Rough figures, taken from calculations and perturbed at random

{"compound": "monoclinic HfO2", "space_group": "P21/c", "system": "Al on Hf's site next to S on O's site", "method": "approximate HSE06", "remark": "a level of Al_Hf–S_O may be missing", "binding energy of the complex (Al_Hf⁻ + S_O⁰ ⇌ (Al_Hf–S_O)⁻, positive = bound) [eV]": 1.01}
{"compound": "4H-carborundum", "space_group": "P6₃mc", "system": "interstitial C next to a Ge-for-Si substitution", "method": "approximate HSE06", "(2−/−) CTL above the VBM [eV]": 2.91}